Estimated by a model fitted to DFT

Pt3Ge2(100) [Pnma] grown on SrCl2(110) [Fm-3m] by ML-r2SCAN+rVV10 (remark: this method failed a lab check: work of separation) → work of separation W_sep 0.73 J/m²
MoB2(01-12) [R-3m] grown on Ti3AlN(100) [Pm-3m] by ML-r2SCAN+rVV10 → work of separation W_sep 3.91 J/m²